InNb(VO₄)₂(SO₄) (Cc, #9) | ML-r2SCAN + spin-orbit coupling | conduction spin splitting 0.1 meV